Surrogate-model predictions

monoclinic HfO₂ [P2₁/c, No. 14], arsenic-barium pair (AsHf–BaHf); estimated DFT-HSE06; E_bind for Fermi level at the host's own trapped hole's level (energy cost of separating the pair): 0.96 eV
bixbyite In2O3 [Ia-3], Ga on O's site next to Si on In's site; estimated DFT-HSE06; E_bind for Ga_O⁺¹ + Si_In⁺¹ ⇌ (Ga_O–Si_In)⁺² (energy cost of separating the pair): 1.29 eV
α-Al2O3 [R-3c], Ca on Al's site next to interstitial O; surrogate DFT-HSE06 (remark: shallow levels aren't counted); transition level ε(+1/0) measured from the VBM: 0.91 eV
hexagonal SiC [P6₃mc, No. 186], rhenium hopping between interstitial positions, 4H, q = -1; surrogate DFT-r2SCAN; migration barrier: 2.08 eV
ZrO2 [P42/nmc], vanadium migration by the interstitial mechanism, tetragonal, charge +1; ML-predicted DFT-r2SCAN; migration barrier: 2.42 eV
zinc-blende InP [F4̄3m, No. 216], cadmium-manganese pair (Cd_In–Mnᵢ); ML-estimated DFT-HSE06; E_bind for Cd_In⁻¹ + Mnᵢ⁺² ⇌ (Cd_In–Mnᵢ)⁺¹ (energy cost of separating the pair): 0.91 eV
wurtzite BeO, carbon-copper pair (C_O–Cuᵢ); ML-DFT-HSE06 (remark: shallow levels aren't counted); transition level ε(0/-1) measured from the VBM: 4.69 eV
monoclinic ordered Hf₀.₅Zr₀.₅O₂ [Pc, No. 7], gallium-sodium pair (GaO–NaZr), alloy in an ordered configuration; ML-estimated DFT-HSE06 (remark: shallow levels aren't counted); transition level ε(-2/-3) measured from the VBM: 3.74 eV
anatase TiO2 [I41/amd], Br on O's site next to In on Ti's site; ML-DFT-HSE06; E_bind for neutral pair from neutral constituents (energy cost of separating the pair): 3.08 eV
zinc-blende GaP, selenium-tellurium pair (SeP–TeP); ML-DFT-HSE06; E_bind for neutral pair from neutral constituents (energy cost of separating the pair): -0.37 eV
wurtzite GaN [P6₃mc, No. 186], phosphorus-gallium pair (P_Ga–Gaᵢ); estimated DFT-HSE06; E_bind for neutral pair from neutral constituents (energy cost of separating the pair): 2.38 eV
wurtzite AlN [P6₃mc, No. 186], vacancy-nitrogen pair (V_Al–Nᵢ); ML-estimated DFT-HSE06; E_bind for neutral pair from neutral constituents (energy cost of separating the pair): 4.38 eV
diamond cubic Si [Fd-3m], interstitial Cl next to interstitial Cu; ML-predicted DFT-HSE06; E_bind for Clᵢ⁺¹ + Cuᵢ⁺¹ ⇌ (Clᵢ–Cuᵢ)⁺² (energy cost of separating the pair): -0.06 eV
ZnO [P63mc], Ba migration by the vacancy mechanism, wurtzite, on Zn's site, paired with a vacancy of Zn, charge -2; ML-DFT-HSE06; migration barrier: 1.65 eV
α-quartz SiO₂ [P3₂21, No. 154], rhenium-vacancy pair (ReSi–VSi); estimated DFT-HSE06 (remark: shallow levels aren't counted); transition level ε(0/-1) measured down from the CBM: 4.04 eV
BAs [F-43m], Hf migration by the vacancy mechanism, zinc-blende, on B's site, paired with a vacancy of B, charge -2; surrogate DFT-r2SCAN; migration barrier: 3.67 eV
CaF2 [Fm-3m], Sb on Ca's site next to Si on F's site; ML-estimated DFT-HSE06 (remark: shallow levels aren't counted); transition level ε(+4/+2) measured from the VBM: 3.57 eV
orthorhombic Si₂N₂O [Cmc2₁, No. 36], beryllium-sulfur pair (BeSi–SN); estimated DFT-HSE06 (remark: shallow levels aren't counted); transition level ε(-1/-3) measured from the VBM: 6.53 eV
cubic BN [F4̄3m, No. 216], carbon-chromium pair (C_N–Crᵢ); ML-predicted DFT-HSE06; E_bind for neutral pair from neutral constituents (energy cost of separating the pair): 4.97 eV
cuprite Cu₂O, germanium-chlorine pair (Ge_Cu–Clᵢ); ML-estimated DFT-HSE06; E_bind for Ge_Cu⁺¹ + Clᵢ⁻¹ ⇌ (Ge_Cu–Clᵢ)⁰ (energy cost of separating the pair): 0.81 eV
tetragonal SrTiO3 [I4/mcm], As on O's site next to Ba on Ti's site; surrogate DFT-HSE06 (remark: shallow levels aren't counted); transition level ε(-1/-3) measured down from the CBM: 1.07 eV
cubic ZrN [Fm3̄m, No. 225], vacancy-mediated indium diffusion on the zirconium sublattice, rock-salt; estimated DFT-r2SCAN; migration barrier: 3.95 eV
2H-MoS₂ [P6₃/mmc, No. 194], niobium-beryllium pair (Nb_Mo–Beᵢ); ML-DFT-HSE06; E_bind for Nb_Mo⁻¹ + Beᵢ⁺¹ ⇌ (Nb_Mo–Beᵢ)⁰ (energy cost of separating the pair): 0.48 eV
beta-Si3N4 [P63/m], Nb on Si's site next to a vacancy of Si; surrogate DFT-HSE06; E_bind for Nb_Si⁰ + V_Si⁻³ ⇌ (Nb_Si–V_Si)⁻³ (energy cost of separating the pair): 3.04 eV